Machine-learning estimates, not calculations

estimated r²SCAN+rVV10 gives R-3m GaGeTe(0001) on Fm-3m GeTe(111) a work of separation (WoS) of 0.41 J m-2. estimated r²SCAN+rVV10 predicts that cubic CuAu$_3$(100)/cubic ScSb(100) has a work of separation (WoS) of 2.13 J m-2. estimated r²SCAN+rVV10 predicts that Pmmn Cu3Sn(021) on Fm-3m TaN(100) has a work of separation (WoS) of 1.72 J m-2. estimated r²SCAN+rVV10 predicts that Cmcm NaAlF4(010) on F-43m BN(100) has a work of separation (WoS) of 0.6 J m-2.